Learned estimates of DFT results for real and hypothetical materials (not first-principles results).

A neutral O vacancy in LuInO3 in P63mc (O-rich) was studied in ML-DFT-r2SCAN, where its formation energy E_f equals 4.3 eV.
Within ML-DFT-r2SCAN, a Va_{Mg}^{0} center in Mg4Pd5Au in P4/mmm (Mg-rich regime) is found to have a formation energy E_f of 2.4 eV.
Within ML-DFT-r2SCAN, a neutral Te vacancy in Cd4Te3S in P-43m (Te-rich) is found to have a formation energy E_f of 2.6 eV.
Within ML-r2SCAN+rVV10, a Va_{Ta}^{0} center in TlTaOBr2F2 in C2 (Ta-rich regime) is found to have a formation energy E_f of 13.0 eV.
Within ML-DFT-r2SCAN, a Va_{Os}^{0} center in BaOs4B4 in P42/n (Os-rich regime) is found to have a formation energy E_f of 2.3 eV.
A Va_{Zr}^{0} center in Ru2ZrSi in Fm-3m (Zr-rich regime) was studied in ML-r2SCAN+rVV10, where its formation energy E_f equals 3.4 eV.
A neutral N vacancy in Mg2ZrCrN4 in P-1 (N-rich) was studied in ML-DFT-r2SCAN, where its formation energy E_f equals 1.3 eV.
A Va_{Te}^{0} center in Ga4Hg3Sb3Te4 in P4212 (Te-rich regime) was studied in ML-r2SCAN+rVV10, where its formation energy E_f equals 1.7 eV.